All values below are estimates from a machine-learned model of what the named method would give, not calculations or measurements. Some random noise has been added.

With the ML-predicted r²SCAN functional, the dopant segregation energy for copper at an interstitial site at the boundary between Si(111) and a film of Cd (hcp) (remark: an idealized interface) works out to -1.27 eV.
ML-predicted r²SCAN interface segregation energy (referenced to the dopant inside the semiconductor, negative if the best interface site attracts it) for phosphorus substituting for Si at the buried interface of HfOs-covered Si(110) (remark: an idealized interface): -1.0 eV.
For the dopant segregation energy (best interface site relative to the semiconductor interior, negative if the interface is preferred) of interstitial palladium at the interface of Si(001) with an overlayer of Ta₂C (remark: an idealized interface), ML-predicted r²SCAN yields -2.6 eV.
The ML-predicted r²SCAN prediction for the interfacial dopant segregation energy of zinc at a site normally held by Si at the buried interface of amorphous Al₀.₆Si₀.₄O₁.₇-covered Si(001) (remark: an idealized interface; a learned potential made the glass) is about 0.11 eV.
Estimated minimum segregation energy (interface minus semiconductor interior, at the most favourable site) for Y₂In (relaxed from COD 1539401) on Si(111) with one bismuth atom in place of a host Si atom at the interface (remark: an idealized interface) (ML-predicted r²SCAN): about -1.5 eV.
Question: For magnesium at a site normally held by Si at the Si(111) face beneath a layer of Pt (remark: an idealized interface), what is the minimum segregation energy (interface minus semiconductor interior, at the most favourable site) in ML-predicted r²SCAN? Answer: -5.0 eV.
Modelling substitutional selenium on the Si site located at the Si(111)/ZrAs boundary (remark: an idealized interface) with ML-predicted r²SCAN, one finds that the best-site segregation energy is -1.1 eV.
With exchange and correlation described by ML-predicted r²SCAN, the interface segregation energy (lowest-energy interface site minus semiconductor bulk site) for the sulfur interstitial at the buried interface of amorphous Lu₀.₈Nb₀.₂O₁.₇-covered Ge(001) (remark: an idealized interface; a learned potential made the glass) is -2.4 eV.
Applied to the oxygen interstitial at the Mo₃Si/Ge(001) interface (remark: an idealized interface), ML-predicted r²SCAN gives the segregation energy (energy change on moving the dopant from inside the semiconductor to its most stable interface site) as -0.6 eV.
We consider substitutional tin at the interface that Ge(001) forms with MoSi₂ (MoSi2 type) (remark: an idealized interface), for which the ML-predicted r²SCAN interface segregation energy is -0.1 eV.
ML-predicted r²SCAN interface segregation energy for the RhGa (relaxed from COD 1540930)/Si(111) interface with the palladium interstitial (remark: an idealized interface): about -1.24 eV.
With the ML-predicted r²SCAN functional, the interfacial dopant segregation energy for a single vanadium interstitial placed at the Zn-on-SiGe(110) interface (remark: an idealized interface) works out to about -2.0 eV.
Q: What is the ML-predicted r²SCAN energy of segregation (dopant at the optimal interface site minus dopant in the semiconductor) for a single vanadium interstitial sitting between the Cr₃Ga (relaxed from COD 1524415) film and the Si(111) surface (remark: an idealized interface)? A: -2.5 eV.
Based on ML-predicted r²SCAN, the solute segregation energy (energy with the dopant at its preferred interface site less that with it in the semiconductor) for one titanium atom in an interstitial position at the interface between VGe₂ and SiGe(001) (remark: an idealized interface) is estimated at -3.0 eV.
